Estimated by a model fitted to DFT

Ag(001)/NiSi(011) stack
functional: ML-predicted r2SCAN+rVV10
remark: this method has passed no lab check, and failed one on pairs that react
ideal work of separation (W$_{sep}$): 2.21 J/m^2

hexagonal NbAu$_2$(11-20)/orthorhombic perovskite YScO$_3$(100)
functional: ML-predicted r2SCAN+rVV10
remark: this method failed a lab check: work of separation
separation work: 1.72 J/m^2

cubic Nb$_3$Pt(110)/B2 PrHg(110)
functional: ML-predicted r2SCAN+rVV10
separation work: 3.01 J/m^2

orthorhombic Rb$_2$PtS$_2$(001)/orthorhombic YAlO$_3$(100)
functional: ML-predicted r2SCAN+rVV10
separation work: 0.4 J/m^2

Fm-3m Pt(100) on Pm-3m K3OI(100)
functional: ML-predicted r2SCAN+rVV10
remark: this method failed a lab check: work of separation
separation work: 1.63 J/m^2

cubic Laves phase YRh$_2$(100)/α-Al(100)
functional: ML-predicted r2SCAN+rVV10
separation work: 3.86 J/m^2

monoclinic ScTaO$_4$(110)/cubic Li$_2$Se(110)
functional: ML-predicted r2SCAN+rVV10
separation work: 0.67 J/m^2

hexagonal NiAs(10-10)/cubic LaPb$_3$(100)
functional: ML-predicted r2SCAN+rVV10
separation work: 1.68 J/m^2

tetragonal Co$_2$B(211)/trigonal TiTe$_2$(0001)
functional: ML-predicted r2SCAN+rVV10
separation work: 1.31 J/m^2

cubic TiNiSn(100)/cubic MgRh$_2$O$_4$(100)
functional: ML-predicted r2SCAN+rVV10
separation work: 4.33 J/m^2

hexagonal NdGa$_2$(0001)/SiO$_2$(110) (I-42d)
functional: ML-predicted r2SCAN+rVV10
remark: this method failed a lab check: work of separation
separation work: 2.63 J/m^2

Pb(001)/Ta-terminated ε-TaN-type TaN(0001) stack
functional: ML-predicted r2SCAN+rVV10
remark: this method has passed no lab check, and failed one on pairs that react
ideal work of separation (W$_{sep}$): 3.02 J/m^2

orthorhombic Pd$_3$Te$_2$(110)/orthorhombic IrSi(101)
functional: ML-predicted r2SCAN+rVV10
separation work: 2.56 J/m^2

hexagonal MnBi(10-10)/tetragonal BaHfN$_2$(001)
functional: ML-predicted r2SCAN+rVV10
remark: this method failed a lab check: work of separation
separation work: 0.64 J/m^2

rhombohedral Y$_2$C(0001)/cubic CdSe(110)
functional: ML-predicted r2SCAN+rVV10
remark: this method failed a lab check: work of separation
separation work: 2.01 J/m^2

Pmmn Ag3Sn(001) on Fm-3m ScSe(100)
functional: ML-predicted r2SCAN+rVV10
separation work: 1.03 J/m^2

orthorhombic YSi(111)/orthorhombic Cr$_3$C$_2$(001)
functional: ML-predicted r2SCAN+rVV10
separation work: 3.33 J/m^2

Fm-3m Pt(100) on P42/mnm CoGa3(111)
functional: ML-predicted r2SCAN+rVV10
separation work: 4.26 J/m^2

antifluorite Rh$_2$P(111)/scheelite-type SrZnF$_4$(112)
functional: ML-predicted r2SCAN+rVV10
remark: this method failed a lab check: work of separation
separation work: 0.73 J/m^2

tetragonal TaAs(101)/delafossite PtCoO$_2$(01-12)
functional: ML-predicted r2SCAN+rVV10
separation work: 2.72 J/m^2

cubic YB$_6$(110)/NaCl-type LiH(100)
functional: ML-predicted r2SCAN+rVV10
remark: this method failed a lab check: work of separation
separation work: 2.2 J/m^2

cubic AuZn(110)/orthorhombic VB(010)
functional: ML-predicted r2SCAN+rVV10
separation work: 3.29 J/m^2

P42/mnm CoGa3(111) on P63/mmc MoSe2(0001)
functional: ML-predicted r2SCAN+rVV10
remark: this method failed a lab check: work of separation
separation work: 0.63 J/m^2

Pm-3m LaZn(110) on P4/nmm LaSF(001)
functional: ML-predicted r2SCAN+rVV10
remark: this method failed a lab check: work of separation
separation work: 1.11 J/m^2